Surrogate-model predictions for possibly hypothetical materials

ML-r²SCAN on a learned potential's paths run on ScFe4P2 (space group P4_2/mnm), iron diffusion via vacancies, path: the easiest finished: migration barrier E_m = 0.95 eV
ML-r²SCAN+U on a learned potential's paths run on BaYTa5Mn6O21 (space group Fm-3m), oxygen diffusion via vacancies, path: the easiest finished: migration barrier E_m = 0.79 eV
ML-r²SCAN on a learned potential's paths run on Li2CuSiO4 (space group C2/c), oxygen diffusion via vacancies, ion charge: -2, path: the easiest finished: migration barrier E_m = 0.79 eV
ML-r²SCAN on a learned potential's paths run on Mo5O (space group Cmmm), molybdenum diffusion via vacancies, path: the easiest finished: migration barrier E_m = 1.53 eV
ML-r²SCAN on a learned potential's paths run on NiBeSi (space group Pnma), nickel diffusing interstitially, path: the easiest finished: migration barrier E_m = 0.76 eV
ML-r²SCAN+rVV10 on a learned potential's paths run on Sn3CdTe4 (space group P-43m), tin diffusing interstitially, ion charge: 2, path: the easiest finished: migration barrier E_m = 0.37 eV
ML-HSE06 on a learned potential's paths run on Sc2O3 (space group P-42_1c), scandium diffusion via vacancies, ion charge: 3, path: the easiest finished: migration barrier E_m = 1.72 eV
ML-r²SCAN+rVV10 on a learned potential's paths run on Ba3S4Br2 (space group C2/c), barium diffusing interstitially, ion charge: 1, path: the easiest finished: migration barrier E_m = 0.76 eV
ML-r²SCAN on a learned potential's paths run on CaAl2O(BO3)2 (space group R-3c), Ca migration by the vacancy mechanism, charge: 2, path: the easiest finished: migration barrier E_m = 3.43 eV
ML-r²SCAN on a learned potential's paths run on ZrC (space group Fm-3m), carbon diffusion via vacancies, path: the easiest finished: migration barrier E_m = 4.24 eV
ML-r²SCAN on a learned potential's paths run on InO (space group Fm-3m), oxygen diffusion via vacancies, path: the easiest finished: migration barrier E_m = 1.15 eV
ML-HSE06 on a learned potential's paths run on ZnSnP2 (space group I-42d), zinc diffusion via vacancies, ion charge: 2, path: the easiest finished: migration barrier E_m = 1.79 eV
ML-HSE06 on a learned potential's paths run on Ba4SrTi4V2Ni2O20 (space group I-4c2), nickel diffusion via vacancies, ion charge: 2, path: the easiest finished: migration barrier E_m = 2.44 eV
ML-HSE06 on a learned potential's paths run on CuRhS2 (space group P21/m), Rh migration by the vacancy mechanism, charge: 1, path: the easiest finished: migration barrier E_m = 1.83 eV
ML-r²SCAN on a learned potential's paths run on Mg2Hf7O16 (space group R-3), Mg migration by the vacancy mechanism, charge: 2, path: the easiest finished: migration barrier E_m = 1.46 eV
ML-r²SCAN on a learned potential's paths run on MnAs2 (space group P6_422), arsenic diffusion via vacancies, path: the easiest finished: migration barrier E_m = 0.50 eV